Approximate values from a learned model for known or invented materials.

| Crystal | Symmetry | Theory | Estimated E_gap [eV] |
|---|---|---|---|
| Pb2Sb3O9Br | #147 | ML-r2SCAN+rVV10 | 2.23 |
| Lu2HgMnO6 | R-3 | ML-r²SCAN | 1.85 |
| TaPd4Al5 | #123 | ML-r²SCAN | 0.00 |
| Mg5Pd4In | #123 | ML-r²SCAN | 0.00 |
| Li6U3Po4Te2Rh6S18 | #12 | ML-r²SCAN | 0.07 |
| Au4CdAl3 | #156 | ML-r²SCAN | 0.00 |
| V3Ni4Pt2 | #71 | ML-r²SCAN | 0.00 |
| K5OBr2Cl | #71 | ML-r²SCAN | 1.50 |